Surrogate-model predictions (not simulated directly)

monoclinic Np2 Rb2 Se6 Zr1 [C2/m] by ML-HSE -> predicted bandgap energy 0.99 eV
rhombohedral O12 Rh1 Se6 [R3̄] by ML-r2SCAN and HSE06 -> ion-clamped dielectric constant 4.40
amorphous Al₀.₉Er₀.₁O₁.₆₃N₀.₁₈/GaN interface by ML-r2SCAN with hybrid band edges (remark: a learned potential made the glass; this method failed a lab check; 4f levels left out) -> CBO (Al₀.₉Er₀.₁O₁.₆₃N₀.₁₈ − GaN) 2.40 eV
TiSi₂/AlN(101̄0) interface by ML-r2SCAN with HSE06 band edges (remark: this method failed a lab check) -> n-type barrier height 2.31 eV
RbCuMnS2 [I-4m2] by ML-r²SCAN -> average lattice thermal conductivity κ_L at 300 K without isotope scattering (Boltzmann transport equation, r2SCAN) 1.83 W/(m·K)
Ca(001) on a ZnF₂(110) substrate by ML-r2SCAN+rVV10 (remark: this method failed a lab check) -> ideal work of separation (W_sep) 2.19 J/m²
monolayer WSi2N4 on PtTe by ML-r2SCAN+rVV10 with HSE06 band edges (remark: this method failed a lab check) -> n-type barrier height 1.73 eV
DyScSb [I4/mmm] by ML-r²SCAN -> shear modulus μ 42.6 GPa
trigonal Li1 Sb1 Te2 [P3̄m1] by ML-r2SCAN+rVV10 -> formation energy -0.51 eV/atom
Li₂Pt(OH)₆ bilayer by ML-r2SCAN+rVV10 (remark: this method failed a lab check) -> interfacial work of separation 0.720 J/m²
monoclinic Ba1 Ca3 O44 P16 [P2₁/c] by ML-HSE -> ion-clamped dielectric constant 2.38
trigonal Al4 Ba1 S10 Sr1 Zn2 [P31m] by ML-r²SCAN -> B_0 46.9 GPa
rhombohedral Ag1 Ni16 Sc6 Zn1 [R3m] by ML-r²SCAN (remark: without LO-TO splitting) -> highest optical phonon frequency at Γ 350 cm^-1
Nb5Si3 on InP(001) by ML-r2SCAN with HSE06 band edges (remark: this method failed a lab check) -> n-type barrier height 0.37 eV
orthorhombic Te2 Th1(010) slab [Pnma], from the bulk band edges by ML-r2SCAN+rVV10 -> valence band maximum below the vacuum level 5.07 eV
amorphous AlZrMgHfOx (Al:Zr:Mg:Hf = 47:24:19:10) by ML-r2SCAN with HSE06's shift (remark: a learned potential made the glass; this method failed a lab check) -> predicted Tauc gap energy E_T 5.56 eV
Rb2YAcO4 [P2/m] by ML-r²SCAN -> hole eff. mass 1.77 m_e
amorphous Al-Ba-Si-Hf-O-N (cation ratio Al:Ba:Si:Hf = 51:27:16:6, N/(N+O) = 0.32) by ML-r2SCAN with HSE06's shift (remark: a learned potential made the glass; this method failed a lab check) -> predicted Tauc gap energy E_T 4.15 eV
amorphous TiHfScOx (Ti:Hf:Sc = 49:40:11) by ML-r²SCAN (remark: a learned potential made the glass) -> static dielectric constant 23.7
Hf₅Ga₃/InGaP₂(110) interface by ML-r²SCAN -> interfacial energy σ -0.25 J/m²
TiRe/Ge(110) interface by ML-r2SCAN with HSE06 band edges (remark: this method failed a lab check) -> n-type barrier height 0.49 eV
triclinic Ba1 Li1 O6 Ra1 Re1 [P1̄] by ML-r²SCAN -> hole eff. mass 4.3 m_e
tetragonal Ge1 Mg1 N2 [I4̄2d] by ML-r²SCAN -> average linear thermal expansion coefficient at 300 K 3.9 10⁻⁶/K
HfSiO4 [I41/a], (001) surface by an ML model of the study of adsorption in HSE06+D4 (starting from r2SCAN's structures) -> energy of adsorption of H₂O from the D4-corrected HSE06 hybrid functional -1.10 eV